Machine-learning estimates, not calculations

formula  space group  case  theory  remark  result
m-zirconium(IV) oxide  -  pair made of nickel at an interstitial site and an arsenic-on-oxygen substitution  estimated hybrid DFT (HSE06)  -  E_bind (neutral pair from neutral constituents, positive if bound) 1.77 eV
wurtzite ZnO  P63mc  Sr on Zn's site next to interstitial Li  surrogate hybrid DFT (HSE06)  -  E_bind (neutral pair from neutral constituents, positive if bound) 0.09 eV
diamond cubic elemental silicon  -  pair made of chlorine at an interstitial site and a substitutional silver impurity  ML-hybrid DFT (HSE06)  -  E_bind (Ag(Si)[0] + Cl(i)[1+] -> (Ag(Si)-Cl(i))[1+], positive if bound) 0.87 eV
C  Fd-3m  interstitial Cr next to interstitial Ni  ML-predicted hybrid DFT (HSE06)  -  E_bind (Cr(i)[0] + Ni(i)[1−] -> (Cr(i)-Ni(i))[1−], positive if bound) 2.63 eV
beta-trisilicon tetranitride  P63/m, #176  pair made of a titanium-on-silicon substitution and a phosphorus-on-nitrogen substitution  ML-predicted hybrid DFT (HSE06)  shallow levels aren't counted  double donor level (2+/1+) below Ec 4.85 eV
zirconium(IV) silicate (ZrSiO4)  I41/amd, #141  pair made of a scandium-on-zirconium substitution and an arsenic-on-oxygen substitution  ML-estimated hybrid DFT (HSE06)  -  E_bind (EF at the VBM, positive if bound) 1.69 eV
cuprite red copper oxide  -  aluminum diffusing interstitially, q = +1  estimated DFT (r2SCAN)  -  migration barrier 0.88 eV
2H-tungsten(IV) selenide  -  pair made of fluorine at an interstitial site and a silicon-on-tungsten substitution  ML-estimated hybrid DFT (HSE06)  -  E_bind (EF at the VBM, positive if bound) 0.34 eV
baddeleyite-type hafnium(IV) oxide  -  pair made of nitrogen at an interstitial site and a tin-on-hafnium substitution  surrogate hybrid DFT (HSE06)  -  E_bind (Fermi level at the host's own trapped hole's level, positive if bound) 0.5 eV
bixbyite diindium trioxide  Ia-3, #206  pair made of iron at an interstitial site and a tungsten-on-indium substitution  ML-estimated hybrid DFT (HSE06)  -  E_bind (W(In)[3+] + Fe(i)[0] + e⁻ -> (W(In)-Fe(i))[2+], positive if bound) 0.28 eV
diamond-cubic Ge  Fd-3m  interstitial Fe next to interstitial O  ML-predicted hybrid DFT (HSE06)  -  E_bind (EF at midgap, positive if bound) 0.41 eV
zinc-blende ZnS  F-43m, #216  pair made of manganese at an interstitial site and lithium at an interstitial site  surrogate hybrid DFT (HSE06)  shallow levels aren't counted  double donor level (2+/1+) above Ev 2.19 eV
ZnTe  F-43m  Zr migration by the vacancy mechanism, zinc-blende, on Zn's site, paired with a vacancy of Zn, charge -2  estimated hybrid DFT (HSE06)  -  migration barrier 1.59 eV
orthorhombic disilicon dinitride oxide  -  tungsten diffusing interstitially, q = +1  ML-predicted hybrid DFT (HSE06)  -  migration barrier 0.79 eV
ceria (ceric oxide)  Fm-3m, #225  pair made of nitrogen at an interstitial site and a zirconium-on-cerium substitution  estimated hybrid DFT (HSE06)  -  E_bind (Zr(Ce)[0] + N(i)[3+] -> (Zr(Ce)-N(i))[3+], positive if bound) 0.94 eV
wurtzite AlN  P63mc  Mn on Al's site next to Ti on Al's site  estimated hybrid DFT (HSE06)  -  E_bind (neutral pair from neutral constituents, positive if bound) 2.04 eV